{"formula": "amorphous Ta49Si39Al12 oxide", "xc": "ML-r2SCAN+rVV10", "remark": "a learned potential made the glass", "Young's modulus [GPa]": 75}